TiCo4GeO10 (space group P63) by ML-r2SCAN+U (remark: without LO-TO splitting) → top zone-centre optical mode 791 1/cm
copper tantalum oxide (Cu2Ta2O7) (space group Fd-3m) by ML-r2SCAN (remark: without LO-TO splitting) → top zone-centre optical mode 897 1/cm
LiMgAsO4 (space group Pnma) by ML-r2SCAN (remark: without LO-TO splitting) → top zone-centre optical mode 904 1/cm
InHfSbO6 (space group P42nm) by ML-r2SCAN (remark: without LO-TO splitting) → top zone-centre optical mode 779 1/cm
lanthanum zirconium oxide pyrochlore by ML-HSE06 (remark: without LO-TO splitting) → top zone-centre optical mode 746 1/cm
RhGeO3 (space group P-31m) by ML-r2SCAN (remark: without LO-TO splitting) → top zone-centre optical mode 739 1/cm
LaHfSbO6 (space group P-1) by ML-r2SCAN+rVV10 (remark: without LO-TO splitting) → top zone-centre optical mode 728 1/cm
silver cobalt aluminum fluoride (Ag2CoAlF7) (space group P-1) by ML-r2SCAN+U (remark: without LO-TO splitting) → top zone-centre optical mode 617 1/cm
MgGaTeSe (space group I212121) by ML-r2SCAN+rVV10 (remark: without LO-TO splitting) → top zone-centre optical mode 283 1/cm
Y6Hf18Mg2PdO48 (space group Pmm2) by ML-r2SCAN+U (remark: without LO-TO splitting) → top zone-centre optical mode 777 1/cm
MgCr2S4 (space group C2/m) by ML-r2SCAN (remark: without LO-TO splitting) → top zone-centre optical mode 382 1/cm
scandium thallium oxide (Sc4Tl2O9) (space group P-3c1) by ML-r2SCAN (remark: without LO-TO splitting) → top zone-centre optical mode 650 1/cm
Tl3VO4·3H2O (space group R3) by ML-r2SCAN (remark: without LO-TO splitting) → top zone-centre optical mode 3356 1/cm
NbSnS2O2 (space group R-3m) by ML-r2SCAN+rVV10 (remark: without LO-TO splitting) → top zone-centre optical mode 609 1/cm
NaAlSnSe4 (space group Fddd) by ML-r2SCAN+rVV10 (remark: without LO-TO splitting) → top zone-centre optical mode 382 1/cm
gallium(III) fluoride (space group Pm-3m) by ML-r2SCAN+U (remark: without LO-TO splitting) → top zone-centre optical mode 609 1/cm